Task: estimate the ML-r²SCAN+rVV10 result for Sr3SnS4 [Pmn21].
Answer: ratio of bulk to shear moduli (K/G) 1.82

Q: What does ML-r2SCAN give for Y2ULa6Ru3Si6 [R-3m]?
A: The E-modulus is 87 GPa.